Estimates for ideal, clean interfaces

Formula & Theory & Remark & Work of separation [J/m²] \\
\hline
YH2(111) on a Hf3Al3C5(0001) substrate & ML-estimated r²SCAN+rVV10 & - & 1.7 \\
Ag(111)/Mo2N(001) & ML-estimated r²SCAN+rVV10 & this method has passed no lab check, and failed one on pairs that react & 2.3 \\
Bi2Ir2O7(100) on a ZrMo2(100) substrate & ML-estimated r²SCAN+rVV10 & - & 5.3 \\
F-43m SiC(100) on I4/mcm KN3(001) & ML-estimated r²SCAN+rVV10 & - & 2.9 \\
MgPd(110) on a CaBr2(010) substrate & ML-estimated r²SCAN+rVV10 & this method failed a lab check: work of separation & 0.5 \\
LuMg(110) on a HgIn(01-12) substrate & ML-estimated r²SCAN+rVV10 & - & 2.1 \\
TaN(10-11) (P-62m) on a PtTe(0001) substrate & ML-estimated r²SCAN+rVV10 & - & 1.1 \\
Pt(111)/corundum-structured Ga2O3(0001) & ML-estimated r²SCAN+rVV10 & this method failed a lab check: a work of adhesion's change between two substrates & 1.2 \\
Hf5Ge3(10-10) on an Ir2Si(100) substrate & ML-estimated r²SCAN+rVV10 & - & 5.7 \\
Y5Ge3(10-10) on a CoSi(110) substrate & ML-estimated r²SCAN+rVV10 & - & 3.2 \\
VRh3(100) on a LaCuO2(01-12) substrate & ML-estimated r²SCAN+rVV10 & this method failed a lab check: work of separation & 2.3 \\
LaSeF(10-12) on a CuInS2(101) substrate & ML-estimated r²SCAN+rVV10 & - & 0.7 \\